Estimates for ideal, clean interfaces

ML-predicted r2SCAN+rVV10 run on SnNb2O6(100) with a Ba5Nb4O15(0001) overlayer finished: ideal work of separation = 0.67 J m-2